Rough figures, taken from calculations and perturbed at random

At the approximate HSE06 level, the (Li_Al–Be_Al) defect complex in wurtzite AlN shows a pair binding energy (Be_Al′ + Li_Al′ -> (Be_Al-Li_Al)′′, positive means attraction) of 0.03 eV.
At the approximate HSE06 level, the (Mg_Hf–La_Hf) defect complex in HfO2 (space group Pca21) (remark: the host may rearrange around Mg_Hf(0)) shows a pair binding energy (La_Hf′ + Mg_Hf^{×} -> (La_Hf-Mg_Hf)′, positive means attraction) of 0.69 eV.